Estimates for ideal, clean interfaces

ML-estimated r²SCAN+rVV10 gives the nickel arsenide (10-10) (P6_3/mmc)/indium(I) iodide (010) (Cmcm) interface (remark: this method failed a lab check: work of separation) a work of separation of 0.5 J/m².
ML-estimated r²SCAN+rVV10 gives the titanium(0001) (P6_3/mmc)/LaPb3(111) (Pm-3m) interface a work of separation of 2.6 J/m².
ML-estimated r²SCAN+rVV10 predicts that R32 Ni3Se2(10-11) on P63/mmc AuSn(10-11) has a work of separation of 1.1 J/m².
ML-estimated r²SCAN+rVV10 predicts that the titanium diselenide (0001) (P-3m1)/copper(110) (Fm-3m) interface has a work of separation of 1.4 J/m².
ML-estimated r²SCAN+rVV10 gives the LaMg(100) (Pm-3m)/dicesium trisulfide (110) (Cmc2_1) interface (remark: this method failed a lab check: work of separation) a work of separation of 2.2 J/m².
ML-estimated r²SCAN+rVV10 gives molybdenum(110) on delafossite-type PtCoO2(11−20) (remark: this method has passed no lab check, and failed one on pairs that react) a work of separation of 3.9 J/m².
ML-estimated r²SCAN+rVV10 gives the dicobalt silicide (001) (Pnma)/indium monoselenide (0001) (P-6m2) interface (remark: this method failed a lab check: work of separation) a work of separation of 1.1 J/m².
ML-estimated r²SCAN+rVV10 gives the Hf2Te(001) (C2/m)/titanium digermanide (111) (Fddd) interface a work of separation of 1.3 J/m².
ML-estimated r²SCAN+rVV10 gives Fd-3m ZnGa2O4(111) on C2/m As2Te3(100) a work of separation of 0.8 J/m².
ML-estimated r²SCAN+rVV10 predicts that the TaRu(111) (P4/mmm)/BaCu2S2(100) (Pnma) interface (remark: this method failed a lab check: work of separation) has a work of separation of 3.4 J/m².
ML-estimated r²SCAN+rVV10 predicts that Pm-3m ThRh3(100) on P-3m1 Ag2F(01-11) has a work of separation of 2.3 J/m².
ML-estimated r²SCAN+rVV10 predicts that the Hf3Al3C5(0001) (P6_3/mmc)/tungsten carbide (11-20) (P-6m2) interface has a work of separation of 3.8 J/m².
ML-estimated r²SCAN+rVV10 predicts that Fd-3m ZnAl2O4(110) on R-3 CaSnO3(10-14) has a work of separation of 2.1 J/m².
ML-estimated r²SCAN+rVV10 predicts that the strontium peroxide (001) (I4/mmm)/boron nitride (100) (F-43m) interface has a work of separation of 3.5 J/m².
ML-estimated r²SCAN+rVV10 predicts that the molybdenum diboride (10-14) (R-3m)/yttrium disilicide (10-11) (P6/mmm) interface has a work of separation of 2.4 J/m².
ML-estimated r²SCAN+rVV10 predicts that the BaAgP(10-10) (P6_3/mmc)/SnF3(100) (Fm-3m) interface has a work of separation of 0.9 J/m².